# Properties predicted by machine learning

With ML-r²SCAN+rVV10 with HSE06 band edges, we obtain for the Hf (10-10)/Ag3AsS3 (11-20) interface (remark: this method failed a lab check) an n-type Schottky barrier height of 1.12 eV.
With ML-r²SCAN+rVV10 with HSE06 band edges, we obtain for the WC (10-10)/ThOTe (001) interface (remark: this method failed a lab check) an n-type Schottky barrier height of 0.16 eV.
Calculations on Pm-3m TbMg(110) on R3m InSe(0001) with ML-r²SCAN+rVV10 with HSE06 band edges (remark: this method failed a lab check; 4f levels left out) yield an n-type Schottky barrier height of 0.70 eV.
With ML-r²SCAN+rVV10 with HSE06 band edges, we obtain for the Nb (110)/Nb2O5 (100) interface (remark: this method failed a lab check) an n-type Schottky barrier height of 0.32 eV.
Calculations on the SrPd5 (11-21)/SiGe (110) interface with ML-r²SCAN+rVV10 with HSE06 band edges (remark: this method failed a lab check) yield an n-type Schottky barrier height of 0.83 eV.
Calculations on the Ir (110)/Y2Ti2O7 (110) interface with ML-r²SCAN+rVV10 with HSE06 band edges (remark: this method failed a lab check) yield an n-type Schottky barrier height of 1.05 eV.
With ML-r²SCAN+rVV10 with HSE06 band edges, we obtain for the CoPt (001)/GaO2H (100) interface (remark: this method failed a lab check) an n-type Schottky barrier height of 1.00 eV.
With ML-r²SCAN+rVV10 with HSE06 band edges, we obtain for the IrSi (011)/AgCl (110) interface (remark: this method failed a lab check) an n-type Schottky barrier height of 0.99 eV.
Calculations on the Sr (0001)/InGaO3 (0001) interface with ML-r²SCAN+rVV10 with HSE06 band edges (remark: this method failed a lab check) yield an n-type Schottky barrier height of -0.53 eV.
Calculations on the Ag (111)/Ba2PbO4 (001) interface with ML-r²SCAN+rVV10 with HSE06 band edges (remark: this method failed a lab check) yield an n-type Schottky barrier height of 0.15 eV.
Calculations on the TiAl (001)/Rb2TeCl6 (111) interface with ML-r²SCAN+rVV10 with HSE06 band edges (remark: this method failed a lab check) yield an n-type Schottky barrier height of 0.57 eV.
With ML-r²SCAN+rVV10 with HSE06 band edges, we obtain for the NbAs (001)/CdF2 (110) interface (remark: this method failed a lab check) an n-type Schottky barrier height of 0.05 eV.
Calculations on the Pd2Si (10-10)/InGaAs2 (001) [zincblende (100)] interface with ML-r²SCAN+rVV10 with HSE06 band edges (remark: this method failed a lab check) yield an n-type Schottky barrier height of 0.18 eV.
With ML-r²SCAN+rVV10 with HSE06 band edges, we obtain for the Ru (0001)/B4C (010) interface (remark: this method failed a lab check) an n-type Schottky barrier height of 2.38 eV.
With ML-r²SCAN+rVV10 with HSE06 band edges, we obtain for the Pd3Sn (111)/Ba3GeO (010) interface (remark: this method failed a lab check) an n-type Schottky barrier height of 0.74 eV.
Calculations on the PrH2 (111)/CdTe (110) interface with ML-r²SCAN+rVV10 with HSE06 band edges (remark: this method failed a lab check; 4f levels left out) yield an n-type Schottky barrier height of -0.02 eV.
With ML-r²SCAN+rVV10 with HSE06 band edges, we obtain for the Na (100)/AgInTe2 (001) interface (remark: this method failed a lab check) an n-type Schottky barrier height of 0.05 eV.
Calculations on the tetragonal YSi2 (103)/GaP (110) interface with ML-r²SCAN+rVV10 with HSE06 band edges (remark: this method failed a lab check) yield an n-type Schottky barrier height of 1.22 eV.
Calculations on the Nb3Se4 (11-20)/cubic HfO2 (111) interface with ML-r²SCAN+rVV10 with HSE06 band edges (remark: this method failed a lab check) yield an n-type Schottky barrier height of 1.58 eV.
With ML-r²SCAN+rVV10 with HSE06 band edges, we obtain for the Ti (10-11)/KN3 (112) interface (remark: this method failed a lab check) an n-type Schottky barrier height of 1.54 eV.
Calculations on the TaP (001)/Ba4As2O (001) interface with ML-r²SCAN+rVV10 with HSE06 band edges (remark: this method failed a lab check) yield an n-type Schottky barrier height of -0.12 eV.
Calculations on the α-W (110)/MgWO4 (010) interface with ML-r²SCAN+rVV10 with HSE06 band edges (remark: this method failed a lab check) yield an n-type Schottky barrier height of 0.42 eV.
Calculations on the HfSiS (001)/CaCd2P2 (0001) interface with ML-r²SCAN+rVV10 with HSE06 band edges (remark: this method failed a lab check) yield an n-type Schottky barrier height of 1.67 eV.
Calculations on the α-W (110)/Sr2Ta2O7 (010) interface, lattice match 2 with ML-r²SCAN+rVV10 with HSE06 band edges (remark: this method failed a lab check) yield an n-type Schottky barrier height of -0.04 eV.
Calculations on the TiRu (111)/GaSb (111)B interface, lattice match 2 with ML-r²SCAN+rVV10 with HSE06 band edges (remark: this method failed a lab check) yield an n-type Schottky barrier height of 0.56 eV.
With ML-r²SCAN+rVV10 with HSE06 band edges, we obtain for the PtTe2 (0001)/MgAl2O4 (100) interface (remark: this method failed a lab check) an n-type Schottky barrier height of 2.91 eV.
Calculations on the NiSi2 (110)/ZnSiAs2 (110) interface with ML-r²SCAN+rVV10 with HSE06 band edges (remark: this method failed a lab check) yield an n-type Schottky barrier height of 0.88 eV.
Calculations on the Hf5Ge3 (10-10)/Gd3NbO7 (010) interface with ML-r²SCAN+rVV10 with HSE06 band edges (remark: this method failed a lab check; 4f levels left out) yield an n-type Schottky barrier height of 0.78 eV.
Calculations on the CoSi (110)/Ba2ZnSb2 (010) interface with ML-r²SCAN+rVV10 with HSE06 band edges (remark: this method failed a lab check) yield an n-type Schottky barrier height of 0.24 eV.
With ML-r²SCAN+rVV10 with HSE06 band edges, we obtain for Pm-3n Nb3Au(111) on Pmn21 Cu2CdSiS4(010) (remark: this method failed a lab check) an n-type Schottky barrier height of 1.22 eV.
With ML-r²SCAN+rVV10 with HSE06 band edges, we obtain for the TiAl (110)/tetragonal GeO2 (110) interface (remark: this method failed a lab check) an n-type Schottky barrier height of 0.21 eV.
Calculations on the LaZn (100)/CaTe (100) interface with ML-r²SCAN+rVV10 with HSE06 band edges (remark: this method failed a lab check) yield an n-type Schottky barrier height of 0.37 eV.